| compound | symmetry | system | functional | remark | result |
|---|---|---|---|---|---|
| Mg2PdSeO3 | Pbam | - | ML-HSE06 hybrid DFT | - | predicted electronic band gap 0.84 eV |
| monoclinic HgMg2Se3 | #9 | Li_Mg, in the growth that favours it most | ML-r2SCAN+rVV10 with HSE06 band edges | further charges may be stable | formation energy for EF in the middle of the band gap 0.37 eV |
| Ia-3 Pr2O3(110)/Im-3m Mo(100) interface | - | - | ML-r2SCAN+rVV10 | this method failed a lab check | work of separation 2.07 J m-2 |
| film of Ga(010) on Mo2N(001) | - | - | ML-r2SCAN+rVV10 | this method failed a lab check | work of separation 2.46 J m-2 |